Approximate values from a learned model for materials that may not exist (not first-principles results):

When MoAlP (I4mm, no. 107) is calculated with ML-r2SCAN, the plasma frequency is 1.43 eV.
We ran ML-RPBE on the MgNiIn (110) surface (F-43m, no. 216) and found that its E_ad of N using RPBE is 0.00 eV.
We ran ML-r2SCAN on Ca3Ge9B36C (R3m) (remark: without LO-TO splitting) and found that its highest optical phonon frequency at Γ is 1051 cm-1.
We ran ML-HSE06+SOC on the junction between In0.375Ga0.625As0.8125Sb0.1875 and Cd0.375Mg0.625S0.875Se0.125 (substrate: GaAs0.625Sb0.375(110)) (remark: this method failed a lab check) and found that its hole barrier from In0.375Ga0.625As0.8125Sb0.1875 into Cd0.375Mg0.625S0.875Se0.125 is 2.16 eV.
We ran ML-r2SCAN+rVV10 on Al4CuAg3 (P2/m) and found that its shear modulus μ is 39.6 GPa.
We ran ML-r2SCAN on Ta0.51Si0.49O2.25 glass (remark: a learned potential made the glass) and found that its form. energy is -2.93 eV atom⁻¹.
When a dilute Sn dopant in fcc elemental gallium is calculated with ML-r2SCAN, the enthalpy of dissolution of the solute from its elemental form is 0.76 eV.
When the AlGaN2(10-10)/Mo3Si interface is calculated with ML-r2SCAN, the interface energy E_int is 2.14 J/m².
When Sc8Zn3Co3CuAu (Pmmn, no. 59) is calculated with ML-r2SCAN, the predicted band gap is 0.00 eV.
We ran ML-HSE06 on silicon aluminum titanium oxynitride glass (Si0.45Al0.4Ti0.15O1.643N0.105) (remark: a learned potential made the glass) and found that its predicted bandgap energy with band tails included is 3.85 eV.
When Y14Ag7Te8Pt5 (P6_3/mmc, no. 194) is calculated with ML-r2SCAN, the shear modulus μ is 31.5 GPa.
We ran ML-GW (G0W0 from r2SCAN) on NaMg2InSe4 (I-42m) and found that its predicted band gap is 3.70 eV.
When the tetragonal Y2Ge2O7(100)/orthorhombic Sr2Nb2O7(010) heterointerface is calculated with ML-r2SCAN+rVV10 with HSE06 band edges, the hole barrier from Y2Ge2O7 into Sr2Nb2O7 is -0.71 eV.
We ran ML-r2SCAN on Mg and Hf on each other's sites in Mg2HfO4 (Imma) (charge: 0) and found that its formation energy of a close antisite pair is 0.78 eV.
We ran ML-r2SCAN+rVV10 on a hexagonal WSe2(0001)/hexagonal MoP(0001) stack (remark: this method failed a lab check) and found that its work of separation is 1.66 J/m².
When LaYNiCu (Amm2, no. 38) is calculated with ML-r2SCAN, the predicted band gap is 0.00 eV.
When the ZnS(001)/Ca2In interface is calculated with ML-r2SCAN, the interface energy E_int is -2.20 J/m².
We ran ML-r2SCAN+U on Ni16MnSn15O48 (R3, no. 146) and found that its bulk modulus K is 189 GPa.
We ran ML-r2SCAN on the interchange of one Ir atom and one Th atom in ThIrSb (Pnma, no. 62) (charge: 0) and found that its formation energy of a close antisite pair is 4.77 eV.
We ran ML-r2SCAN+rVV10 on amorphous Al60B20W13Si7 oxide (remark: a learned potential made the glass) and found that its mass density (ρ) is 3.57 g/cm^3.
We ran ML-r2SCAN+rVV10 on RbSm2K3Se5 (Cmcm, no. 63) and found that its electron effective mass is 0.68 mₑ.
When Ca2ScSnSi2O9F (P1, no. 1) is calculated with ML-r2SCAN, the shear modulus μ is 60 GPa.
When the ZnO(0001)/ScPt interface is calculated with ML-r2SCAN with HSE06 band edges (remark: this method failed a lab check), the electron injection barrier is -0.63 eV.
When the Ca2PaN3 (101) surface (C2/c, no. 15) is calculated with ML-r2SCAN, the VBM depth below vacuum is 3.23 eV.
We ran ML-r2SCAN+rVV10 on KGa2RuO6 (Cmcm, no. 63) and found that its hole effective mass m_h* is 4.7 mₑ.
We ran ML-r2SCAN on Si0.74Sc0.22Ti0.04O1.89 glass (remark: a learned potential made the glass) and found that its form. energy is -3.06 eV atom⁻¹.
We ran ML-r2SCAN on non-crystalline Co0.66Mo0.14Mg0.13Zr0.07 (remark: a learned potential made the glass) and found that its mass density (ρ) is 7.76 g/cm^3.
We ran an ML model of the study of a defect (r2SCAN+rVV10, against HSE06's band edges) on nitrogen at the selenium position in K6HgSe4 (P6_3mc, no. 186) (remark: further charges may be stable) and found that its E_form (mid-gap Fermi level, growth conditions favoring the defect) is 3.96 eV.
We ran ML-r2SCAN on AgAuS (Cmcm, no. 63) and found that its ε_s is 11.1.
When Sr2Ca7Sn3O12 (P-1, no. 2) is calculated with ML-r2SCAN (remark: without LO-TO splitting), the highest optical phonon frequency at Γ is 594 cm-1.
We ran ML-r2SCAN on Al2O3 with a largely disordered Zn metal gate (remark: a learned potential made the glass) and found that its work of adhesion W_ad for rigid separation is 0.77 J/m².
When a cubic SnF3(111)/cubic CoAl(110) stack is calculated with ML-r2SCAN+rVV10 (remark: this method failed a lab check), the work of separation is 0.98 J/m².